Estimates, from a fitted model

The ML-estimated χ of SiB$_2$Br$_3$OF$_5$ is 1.0 eV (room temperature).